Predictions of a model fitted to DFT for possibly hypothetical materials (not first-principles results)

| Compound | Functional | Remark | low-frequency dielectric constant |
|---|---|---|---|
| a-Si₂₀.₂Ti₁₅.₈O₄₈N₁₆ | ML-r2SCAN | a learned potential made the glass | 11.5 |
| amorphous Si59Al35Y6 oxynitride with 18% N | ML-r2SCAN | a learned potential made the glass | 6.90 |
| a-Sn₁₆.₂Al₁₀.₅In₅.₈Si₃.₆O₆₄ | ML-r2SCAN | a learned potential made the glass | 12.1 |
| a-Si₂₅.₆B₁₂Ba₁.₂O₄₂.₈N₁₈.₄ | ML-r2SCAN | a learned potential made the glass | 5.04 |
| a-Hf₁₉.₉Si₈.₄Y₃.₇Ta₁.₇O₆₆.₃ | ML-r2SCAN | a learned potential made the glass | 14.1 |
| amorphous Te35Nb25Bi24Ta16 oxide | ML-r2SCAN | a learned potential made the glass | 24.8 |
| a-Si₂₀.₅Hf₁₂Bi₆.₂O₃₅.₆N₂₅.₈ | ML-r2SCAN | a learned potential made the glass | 13.4 |
| amorphous gallium-hydrogen (77 at.% Ga and 23 at.% H, mass density 2.133 g cm⁻³) | ML-r2SCAN | a learned potential made the glass | 18.5 |